Compound	Space group	Case	Theory	Remark	Result
RhSi(110) (P2_13)/InF3(01-12) (R-3c)	-	-	ML-r2SCAN+rVV10 with HSE06 band edges	this method failed a lab check	electron barrier 0.94 eV
NbC on BAs(110)	-	-	ML-r2SCAN	-	interface energy 1.16 J/m²
ScCuSb	P63/mmc	(0001) surface	ML-r2SCAN	-	work function 2.30 eV
Cu16SiB16S31	P2	-	ML-r2SCAN and r2SCAN+rVV10	-	electronic permittivity 7.75